Output of a DFT surrogate for possibly hypothetical materials:

amorphous Ge80B15Te5 oxide was studied in ML-r2SCAN+rVV10 (remark: a learned potential made the glass), where its ΔEf equals -1.8 eV per atom.

non-crystalline Al-H (13 at.% H, balance Al, 2.041 g/cc) was studied in ML-r2SCAN+rVV10 (remark: a learned potential made the glass), where its ΔEf equals 0.1 eV per atom.